ML-r2SCANh gives monoclinic Mg6Si3B5N13 (P21/c) a static dielectric constant of 7.3.
ML-PBE0 gives Ba7SrCaSi12O15(CN2)6N8 (P1) a static dielectric constant of 8.7.
ML-r2SCAN and r2SCAN+rVV10 gives tetragonal CsNa2Sb (I41/acd) a static dielectric constant of 12.7.
ML-r²SCAN predicts that Sr5Mo2N7 (P-1) has a static dielectric constant of 14.3.
ML-r²SCAN gives monoclinic RbNaMoO4 (Cc) a static dielectric constant of 5.60.
ML-r²SCAN gives hexagonal BaFe2O4 (P63/mcm) a static dielectric constant of 18.0.
ML-r2SCAN and r2SCAN+rVV10 predicts that orthorhombic Ra2GeS4 (Pnma) has a static dielectric constant of 14.6.
ML-r²SCAN gives monoclinic Ba2Sn3S4O6 (P21/c) a static dielectric constant of 12.9.
ML-r2SCAN and r2SCAN+rVV10 predicts that orthorhombic Ba3TaAs3O (Pnma) has a static dielectric constant of 12.9.
ML-r2SCAN and HSE06 gives rhombohedral Ni3Sc4O9 (R3) a static dielectric constant of 15.0.
ML-r2SCAN and r2SCAN+rVV10 gives tetragonal K6InSe4Cl (P4/mmm) a static dielectric constant of 7.0.
ML-r2SCAN+U predicts that trigonal W7O18(PO4)2 (P321) has a static dielectric constant of 26.9.
ML-r2SCANh predicts that triclinic RbSn6(CN2)2F21 (P1) has a static dielectric constant of 6.25.
ML-r²SCAN predicts that monoclinic RbIn(SO4)2 (C2/m) has a static dielectric constant of 6.48.
ML-r2SCAN+U and PBEsol+U gives MnGeP8O22 (C2/c) a static dielectric constant of 5.62.
ML-r2SCAN and r2SCAN+rVV10 gives K4Rb6Hg10Te10S5 (P21/c) a static dielectric constant of 14.2.